Within ML-r2SCAN, with HSE06's ε∞, Sc2SiGe2O9 (No. 88) is found to have a static εr of 14.9.
the Ge/Ge0.9375Si0.0625 heterojunction grown on Si0.15625Ge0.84375(001) was studied in ML-HSE06 + SOC (remark: this method failed a lab check), where its CBM of the second layer relative to the first layer equals 0.01 eV.
Within ML-DFT-r2SCAN, a neutral vacant indium site in HfAgAuIn (No. 216) (In-rich growth conditions) is found to have a formation energy of 0.73 eV.
R-3m B6O(01-12) on Pnma Sr2Ge(100) was studied in ML-r2SCAN+rVV10 with HSE06 band edges, where its VBM of the film relative to the substrate equals -1.25 eV.
ordered Hf0.5Zr0.5ScIrAu (No. 99) was studied in ML-DFT-r2SCAN, where its free-carrier plasma frequency equals 4.77 eV.
Within ML-r2SCAN+rVV10, the (001) surface of Cs(C2HO4)(C2H2O4)·2H2O (P-1) (from the bulk band edges) is found to have an ionisation energy of 6.59 eV.
amorphous W67Si33 oxynitride with 33% N was studied in ML-r2SCAN with HSE06's shift (remark: a learned potential made the glass; this method failed a lab check), where its predicted Tauc-plot optical bandgap equals 3.30 eV.
Th5Ge4As (No. 71) was studied in ML-rev-vdW-DF2, where its E_f equals -0.93 eV per atom.